# ML-estimated enthalpy of formation of V<sub>3</sub>Zr<sub>2</sub>Ge: -0.27 eV atom⁻¹